Within an ML model of a dielectric-dependent hybrid+SOC, the junction between LaAlₓSc₁₋ₓO₃ (x = 0.5) and KₓNa₁₋ₓNbO₃ (x = 0.5) grown on SrTiO₃(001) (remark: this method failed a lab check) is found to have a hole barrier from the first layer into the second of -0.08 eV.
the junction between LaScO₃ and LaGaO₃ grown on K₀.₅Ag₀.₅NbO₃(001) was studied in an ML model of a dielectric-dependent hybrid+SOC (remark: this method failed a lab check), where its hole barrier from the first layer into the second equals 0.03 eV.